Estimates from a network trained on simulations for possibly hypothetical materials (not simulated directly)

Sr6Pd5O15 (R32) | ML-r2SCAN+U | transverse elastic wave velocity v_t: 2.67 km/s
Mn2Ta3Ga (P-3m1, trigonal) | ML-r2SCAN | transverse elastic wave velocity v_t: 2.70 km/s